hexagonal gadolinium orthogallate in #185 by ML-DFT (r2SCAN) → electron effective mass 0.41 electron masses
tetragonal CsNa$_2$VS$_4$ (cesium sodium vanadium sulfide) in #121 by ML-DFT (r2SCAN) → electron effective mass 1.85 electron masses
monoclinic Rb(NH$_3$)$_2$Cl in #11 by ML-r2SCAN+rVV10 → electron effective mass 0.46 electron masses
monoclinic Ac$_2$CaZnO$_6$ (actinium calcium zinc oxide) in #12 by ML-r2SCAN+U → electron effective mass 1.52 electron masses
rhombohedral calcium cyanamide in #166 by ML-DFT (r2SCAN) → electron effective mass 0.69 electron masses
trigonal Mg$_3$Cd$_4$Hg$_8$Te$_{15}$ (magnesium cadmium mercury telluride) in #156 by ML-r2SCAN, without spin-orbit coupling, over all directions → electron effective mass 0.068 electron masses
rhombohedral LaPaSe$_4$ (lanthanum protactinium selenide) in #166 by ML-DFT (r2SCAN) → electron effective mass 4.6 electron masses
monoclinic Ti$_4$H$_2$N$_2$ScO$_5$S in #4 by ML-r2SCAN+rVV10 → electron effective mass 4.2 electron masses
Tl2Cr2PbWO11 in R-3m by ML-DFT (r2SCAN) → electron effective mass 0.72 electron masses
tetragonal Ba$_2$Mg$_2$CoW$_4$O$_{18}$ in #81 by ML-r2SCAN+U → electron effective mass 22.8 electron masses
orthorhombic ZnInTlF$_6$ (zinc indium thallium fluoride) in #74 by ML-DFT (r2SCAN) → electron effective mass 1.09 electron masses
rhombohedral Ga$_7$YO$_{12}$ (gallium yttrium oxide) in #146 by ML-DFT (r2SCAN) → electron effective mass 0.29 electron masses
monoclinic K$_2$BeCd$_2$SnSe$_3$O$_3$ in #3 by ML-r2SCAN+rVV10, without spin-orbit coupling, over all directions → electron effective mass 0.29 electron masses
tetragonal CoSrSeF$_2$ in #99 by ML-r2SCAN+rVV10 → electron effective mass 10.0 electron masses
orthorhombic Mg$_3$FeGe$_2$O$_8$ in #26 by ML-r2SCAN+U → electron effective mass 0.40 electron masses
orthorhombic CuNiSbS$_4$ in #74 by ML-DFT (r2SCAN) → electron effective mass 0.50 electron masses
orthorhombic Cd(SH)Cl in #31 by ML-r2SCAN+rVV10 → electron effective mass 0.32 electron masses
monoclinic Cs$_5$FCl$_4$ in #12 by ML-r2SCAN+rVV10 → electron effective mass 0.44 electron masses
monoclinic Sc$_3$NbGeO$_9$ in #7 by ML-DFT (r2SCAN) → electron effective mass 3.3 electron masses
hexagonal Cs$_4$KTl$_3$Br$_4$Cl$_4$ in #174 by ML-r2SCAN+rVV10 → electron effective mass 0.87 electron masses
monoclinic CaGaF$_5$ (calcium gallium fluoride) in #15 by ML-DFT (r2SCAN) → electron effective mass 0.62 electron masses
monoclinic Ag$_2$Pb$_3$Br$_8$ (silver lead bromide) in #11 by ML-r2SCAN+rVV10 → electron effective mass 0.73 electron masses
Na2Sr3CeS6 in C2/m by ML-r2SCAN+rVV10 → electron effective mass 44 electron masses
BaGa2Se4 in P4/nbm by ML-r2SCAN+rVV10 → electron effective mass 0.33 electron masses